Properties predicted by machine learning for possibly hypothetical materials (not simulated directly)

We ran ML-HSE06 + SOC on InP/GaAs0.875Sb0.125 on CdS0.8125Te0.1875(001) (remark: this method failed a lab check) and found that its valence band offset E_v(InP) − E_v(GaAs0.875Sb0.125) is -0.68 eV.